Approximate values from a learned model for real and hypothetical materials (not first-principles results)

ML-r2SCAN meta-GGA run on CsTlZnB2O5 in #1 finished: band center of the strongest IR absorption = 1285 cm^-1
ML-r²SCAN+U shifted to the HSE06 gap run on MnAl2MoO8 in Cmmm finished: Δn(λ → ∞) = 0.32
ML-r2SCAN meta-GGA run on Ti6CuGa in #156 finished: unscreened free-electron (Drude) plasma energy = 1.82 eV
ML-r²SCAN+rVV10 run on FeIn2SiSe6 in #18 finished: ∂Eg/∂p = -9 meV/GPa
ML-r2SCAN meta-GGA run on silver metaborate in #194 finished: density of states effective mass for electrons = 0.60 mₑ
ML-r2SCAN meta-GGA run on Lu12ZnFeSn4 in #73 finished: logarithmic derivative of the magnetic moment with respect to volume = 1.78
ML-r2SCAN meta-GGA run on CuMnSe2 in #160 finished: hyperbolic window width = 0.000 eV
ML-r²SCAN+rVV10 shifted to the HSE06 gap run on AsH15WC14O2 in #2 finished: Δn(589 nm) = 0.29